Estimated by a model fitted to DFT

According to ML-estimated r2SCAN+rVV10, TbZn(111)/AuSn(10-10) has a work of separation of 2.57 J/m².